Approximate values from a learned model for known or invented materials:

Calculations on migration of the Mg vacancy in Mg$_3$WN$_4$ [Pmn2$_1$] (ion charge: 2, path: the easiest) with ML-HSE06 on a learned potential's paths yield a diffusion energy barrier of 1.24 eV. Calculations on Ti$_\text{i}$ migration in Na$_3$Sc$_2$TiSe$_6$ [P$\bar{3}$m1] (path: the easiest) with ML-r²SCAN+rVV10 on a learned potential's paths yield a diffusion energy barrier of 1.15 eV. Calculations on migration of the Si vacancy in Nd$_2$Si$_4$NiRh [R$\bar{3}$m] (path: the easiest) with ML-r²SCAN on a learned potential's paths yield a diffusion energy barrier of 1.25 eV. Calculations on migration of the O vacancy in niobium(V) oxide [C2/m] (ion charge: -2, path: the easiest) with ML-r²SCAN on a learned potential's paths yield a diffusion energy barrier of 0.81 eV. With ML-r²SCAN+rVV10 on a learned potential's paths, we obtain for Sr$_\text{i}$ migration in ordered Sr$_{0.25}$Ca$_{0.75}$Te [P6$_3$mc] (ion charge: 2, path: the easiest) a diffusion energy barrier of 0.77 eV. With ML-HSE06 on a learned potential's paths, we obtain for Al migration by the vacancy mechanism in K3AlSb2 [Ibam] (charge: 3, path: the easiest) a diffusion energy barrier of 1.15 eV. Calculations on Sr$_\text{i}$ migration in Sr$_3$Ge$_2$O$_7$ [Cmcm] (ion charge: 2, path: the easiest) with ML-r²SCAN on a learned potential's paths yield a diffusion energy barrier of 1.04 eV. With ML-r²SCAN+U on a learned potential's paths, we obtain for migration of the Ca vacancy in calcium molybdate [P2/c] (ion charge: 2, path: the easiest) a diffusion energy barrier of 1.50 eV. With ML-r²SCAN on a learned potential's paths, we obtain for migration of the Sr vacancy in SrPbSe$_2$ [R$\bar{3}$m] (ion charge: 1, path: the easiest) a diffusion energy barrier of 1.60 eV. Calculations on migration of the Zn vacancy in ZnAlPSe [R3m] (ion charge: 2, path: the easiest) with ML-r²SCAN+rVV10 on a learned potential's paths yield a diffusion energy barrier of 1.07 eV. With ML-r²SCAN+rVV10 on a learned potential's paths, we obtain for migration of the Ba vacancy in BaZnSnSe$_4$ [P3$_1$] (ion charge: 2, path: the easiest) a diffusion energy barrier of 1.17 eV. Calculations on O migration by the vacancy mechanism in Cd4Al6O13 [Iba2] (charge: -2, path: the easiest) with ML-r²SCAN on a learned potential's paths yield a diffusion energy barrier of 1.06 eV. Calculations on Si migration by the interstitial mechanism in Co7PdSi16 [Fm-3m] (path: the easiest) with ML-r²SCAN on a learned potential's paths yield a diffusion energy barrier of 1.80 eV. With ML-r²SCAN on a learned potential's paths, we obtain for Be migration by the vacancy mechanism in Be4Te3S [P-43m] (charge: 3, path: the easiest) a diffusion energy barrier of 1.41 eV. With ML-r²SCAN on a learned potential's paths, we obtain for Mg migration by the vacancy mechanism in MgGeN2 [I-42d] (charge: 2, path: the easiest) a diffusion energy barrier of 1.14 eV. Calculations on Zn migration by the vacancy mechanism in Zn2(TeO3)Cl2 [I4mm] (charge: 2, path: the easiest) with ML-HSE06 on a learned potential's paths yield a diffusion energy barrier of 0.68 eV. With ML-r²SCAN+rVV10 on a learned potential's paths, we obtain for migration of the Se vacancy in scandium(III) selenide [Pnma] (ion charge: -2, path: the easiest) a diffusion energy barrier of 1.10 eV. Calculations on Sb migration by the vacancy mechanism in Cr3GaSb4 [P-43m] (charge: -3, path: the easiest) with ML-r²SCAN+rVV10 on a learned potential's paths yield a diffusion energy barrier of 0.87 eV. With ML-r²SCAN on a learned potential's paths, we obtain for migration of the O vacancy in Ti$_3$NbB$_3$O$_{13}$ [R3] (ion charge: -2, path: the easiest) a diffusion energy barrier of 1.13 eV. Calculations on migration of the O vacancy in BaTa$_4$O$_6$ [P4/mmm] (path: the easiest) with ML-r²SCAN on a learned potential's paths yield a diffusion energy barrier of 2.34 eV. Calculations on migration of the O vacancy in Cd$_2$CoSbO$_6$ [C2/m] (ion charge: -2, path: the easiest) with ML-r²SCAN+U on a learned potential's paths yield a diffusion energy barrier of 0.95 eV. With ML-r²SCAN on a learned potential's paths, we obtain for Si$_\text{i}$ migration in CeCoSi [Pnma] (path: the easiest) a diffusion energy barrier of 0.83 eV. With ML-r²SCAN+rVV10 on a learned potential's paths, we obtain for Te$_\text{i}$ migration in InSb$_3$Te$_6$ [R$\bar{3}$m] (path: the easiest) a diffusion energy barrier of 0.25 eV. With ML-HSE06 on a learned potential's paths, we obtain for O migration by the vacancy mechanism in Mg2Pd3Ti2O12 [P-1] (charge: -2, path: the easiest) a diffusion energy barrier of 1.15 eV. With ML-r²SCAN+rVV10 on a learned potential's paths, we obtain for S$_\text{i}$ migration in cadmium sulphide [F$\bar{4}$3m] (path: the easiest) a diffusion energy barrier of 0.42 eV. With ML-r²SCAN+rVV10 on a learned potential's paths, we obtain for Te$_\text{i}$ migration in ordered Hg$_{0.25}$Cd$_{0.75}$Te [P$\bar{4}$3m] (path: the easiest) a diffusion energy barrier of 0.22 eV. Calculations on migration of the Ru vacancy in RuPt [R$\bar{3}$m] (path: the easiest) with ML-r²SCAN on a learned potential's paths yield a diffusion energy barrier of 1.86 eV. Calculations on migration of the O vacancy in pyrochlore bismuth ruthenate (path: the easiest) with ML-r²SCAN on a learned potential's paths yield a diffusion energy barrier of 1.22 eV. Calculations on Ca migration by the vacancy mechanism in CaSiAs2 [I-42d] (charge: 2, path: the easiest) with ML-HSE06 on a learned potential's paths yield a diffusion energy barrier of 0.56 eV. Calculations on Au$_\text{i}$ migration in Sc$_2$IrAu [P4/mmm] (path: the easiest) with ML-r²SCAN on a learned potential's paths yield a diffusion energy barrier of 0.41 eV. With ML-HSE06 on a learned potential's paths, we obtain for migration of the O vacancy in yttria [Ia$\bar{3}$] (ion charge: -2, path: the easiest) a diffusion energy barrier of 0.97 eV. Calculations on migration of the Ga vacancy in GaV$_3$O$_9$ [P2$_1$/m] (ion charge: 3, path: the easiest) with ML-r²SCAN on a learned potential's paths yield a diffusion energy barrier of 1.77 eV.